Surrogate-model predictions

Q: What does estimated hybrid DFT (HSE06) give for a Sr-on-Ga substitution paired with a Zr-on-Ga substitution in ZnGaInO4 (P2/m, No. 10) (ordered alloy phase) (remark: shallow levels aren't counted)?
A: The transition level above valence band (+2/+1) is 0.16 eV.

Q: What does surrogate hybrid DFT (HSE06) give for a Cl-on-C substitution paired with an O interstitial in 3C-SiC (F-43m, No. 216) (remark: shallow levels aren't counted)?
A: The transition level above valence band (+3/+2) is 1.34 eV.

Q: What does ML-predicted hybrid DFT (HSE06) give for C on O's site next to interstitial Be in monoclinic ZrO2 (P21/c) (remark: shallow levels aren't counted)?
A: The transition level above valence band (+6/0) is 2.4 eV.

Q: What does estimated hybrid DFT (HSE06) give for an Al-on-Y substitution paired with a Na interstitial in cubic Y2O3 (Ia-3, No. 206) (remark: shallow levels aren't counted)?
A: The transition level above valence band (0/-1) is 5.4 eV.

Task: estimate the estimated hybrid DFT (HSE06) result for I at a substitutional site paired with In at a substitutional site in Ge (remark: shallow levels aren't counted).
Answer: transition level above valence band (+1/0) 0.62 eV

Task: estimate the ML-hybrid DFT (HSE06) result for a Be-on-Ti substitution paired with a Be-on-Ti substitution in anatase (TiO2) (remark: shallow levels aren't counted).
Answer: transition level above valence band (0/-2) 1.49 eV

Q: What does estimated hybrid DFT (HSE06) give for a Mn-on-Ga substitution paired with a S-on-N substitution in GaN (remark: shallow levels aren't counted)?
A: The transition level above valence band (+2/+1) is 0.26 eV.

Q: What does surrogate hybrid DFT (HSE06) give for an Al-on-Hf substitution paired with a Si-on-O substitution in m-HfO2 (remark: shallow levels aren't counted)?
A: The transition level above valence band (+1/-1) is 3.51 eV.

Task: estimate the estimated hybrid DFT (HSE06) result for a P-on-O substitution paired with a Zn-on-Al substitution in alpha-Al2O3 (R-3c, No. 167) (remark: shallow levels aren't counted).
Answer: transition level above valence band (+5/+4) 0.14 eV

Task: estimate the ML-estimated hybrid DFT (HSE06) result for a vacancy of O next to interstitial Cu in bixbyite In2O3 (Ia-3) (remark: shallow levels aren't counted).
Answer: transition level above valence band (+3/+1) 2.03 eV

Task: estimate the estimated hybrid DFT (HSE06) result for a Be interstitial paired with a C interstitial in β-Si3N4 (P6_3/m, No. 176) (remark: shallow levels aren't counted).
Answer: transition level above valence band (0/-2) 4.86 eV

Task: estimate the ML-predicted hybrid DFT (HSE06) result for O on S's site next to Ti on W's site in 2H-WS2 (P63/mmc) (remark: shallow levels aren't counted).
Answer: transition level above valence band (-1/-2) 0.71 eV

Q: What does estimated hybrid DFT (HSE06) give for a Mg-on-B substitution paired with a Mn-on-B substitution in h-BN (P6_3/mmc, No. 194) (remark: shallow levels aren't counted)?
A: The transition level above valence band (+2/+1) is 0.39 eV.

Task: estimate the ML-predicted hybrid DFT (HSE06) result for a S-on-N substitution paired with a H interstitial in sinoite (Si2N2O) (remark: shallow levels aren't counted).
Answer: transition level above valence band (0/-2) 5.98 eV

Task: estimate the ML-estimated hybrid DFT (HSE06) result for Cu on La's site next to a vacancy of O in rhombohedral LaAlO3 (R-3c) (remark: shallow levels aren't counted).
Answer: transition level above valence band (+2/+1) 0.78 eV

Q: What does ML-estimated hybrid DFT (HSE06) give for an Ag-on-Ga substitution paired with a native O interstitial in monoclinic Ga2O3 (remark: shallow levels aren't counted)?
A: The transition level above valence band (-2/-4) is 3.87 eV.

Q: What does surrogate hybrid DFT (HSE06) give for a Si-on-La substitution paired with a Li interstitial in hexagonal La2O3 (remark: shallow levels aren't counted)?
A: The transition level above valence band (+2/0) is 4.52 eV.

Q: What does ML-hybrid DFT (HSE06) give for Na on Ge's site next to a vacancy of Ge in rutile GeO2 (P42/mnm) (remark: shallow levels aren't counted)?
A: The transition level above valence band (-5/-6) is 2.75 eV.

Q: What does ML-hybrid DFT (HSE06) give for Mg at a substitutional site paired with Re at a substitutional site in cubic diamond (C) (remark: shallow levels aren't counted)?
A: The transition level above valence band (+1/0) is 3.06 eV.

Q: What does ML-estimated hybrid DFT (HSE06) give for a S-on-As substitution paired with a native B interstitial in cubic BAs (F-43m, No. 216) (remark: shallow levels aren't counted)?
A: The transition level above valence band (+1/0) is 0.28 eV.

Q: What does ML-predicted hybrid DFT (HSE06) give for N on O's site next to Sr on Mg's site in MgO (Fm-3m) (remark: shallow levels aren't counted)?
A: The transition level above valence band (+3/+2) is 0.49 eV.

Q: What does surrogate hybrid DFT (HSE06) give for C on Ga's site next to interstitial N in zinc-blende GaAs (F-43m) (remark: shallow levels aren't counted)?
A: The transition level above valence band (+2/+1) is 0.01 eV.

Q: What does ML-hybrid DFT (HSE06) give for a K interstitial paired with a vanadium interstitial in alpha-quartz SiO2 (P3_221, No. 154) (remark: shallow levels aren't counted)?
A: The transition level above valence band (+1/0) is 5.22 eV.

Q: What does estimated hybrid DFT (HSE06) give for a Na-on-Hf substitution paired with a Be interstitial in HfSiO4 (I4_1/amd, No. 141) (remark: shallow levels aren't counted)?
A: The transition level above valence band (+1/0) is 0.79 eV.